Estimates for ideal, clean interfaces

ML-r²SCAN+rVV10 run on InAs(100) [F-43m]/NdSF(001) [P4/nmm] stack finished: work of separation W_sep = 0.42 J/m^2
ML-r²SCAN+rVV10 run on Ni(100) [Fm-3m]/BeS(110) [F-43m] stack (remark: this method failed a lab check: work of separation) finished: work of separation W_sep = 1.72 J/m^2
ML-r²SCAN+rVV10 run on P63/mmc VP(10-10) on Pm-3n Mo3Ga(100) finished: work of separation W_sep = 3.8 J/m^2
ML-r²SCAN+rVV10 run on NbP(001) [I41md]/Lu2Si2O7(110) [C2/m] stack (remark: this method failed a lab check: work of separation) finished: work of separation W_sep = 2.07 J/m^2
ML-r²SCAN+rVV10 run on ZrN(110) (rock salt type) covered by Ce(111) (remark: this method has passed no lab check, and failed one on pairs that react) finished: work of separation W_sep = 3.3 J/m^2
ML-r²SCAN+rVV10 run on LuMg(110) [Pm-3m]/Ti3AlN(111) [Pm-3m] stack finished: work of separation W_sep = 3.01 J/m^2
ML-r²SCAN+rVV10 run on SrAg5(0001) [P6/mmm]/BaTiO3(010) [Amm2] stack (remark: this method failed a lab check: work of separation) finished: work of separation W_sep = 1.1 J/m^2
ML-r²SCAN+rVV10 run on Ta2C(0001) [P-3m1]/GdAlO3(110) [Pnma] stack (remark: this method failed a lab check: work of separation) finished: work of separation W_sep = 2.12 J/m^2